Machine-learning estimates, not calculations

| Crystal | Space group | System | Theory | Result |
|---|---|---|---|---|
| alpha-aluminum(III) oxide | - | lithium interstitial next to the vanadium interstitial | surrogate HSE06 | pair binding energy for Li(i) (q = -1) + vanadium(i) (q = -1) ⇌ (Li(i)-vanadium(i)) (q = -2) (positive if bound) 1.09 eV |
| alpha-quartz silica | P3221 | F at an interstitial site next to vanadium at an interstitial site | estimated hybrid DFT (HSE06) | association energy (Fermi energy at the conduction band edge, energy cost of separating the pair) -0.32 eV |
| monoclinic HfO2 | P21/c | one Mn atom in an interstitial position immediately neighbouring Ta at a site normally held by Hf | estimated HSE06 | fixed-charge binding energy for Ta_Hf(0) + Mn_i(-1) → Ta_Hf–Mn_i(-1) 0.47 eV |
| Si-I | - | Bi on Si's site next to interstitial Cr | surrogate HSE06 | binding energy when E_F lies at the valence band's top -0.31 eV |